Calculated results with some random noise added

We ran approximate HSE06 on Ti on Zr's site next to a vacancy of Zr in monoclinic ZrO2 (remark: some electrons of Ti_Zr–v_Zr(-5) may be the host's own; Ti_Zr–v_Zr(-5) may not be converged; Ti_Zr–v_Zr can rearrange into a lower defect) and found that its -4/-5 level, VBM-referenced is 4.44 eV.

When C on Si's site next to N on C's site in 4H-SiC is calculated with approximate HSE06, the +1/0 level relative to the VBM is 2.73 eV.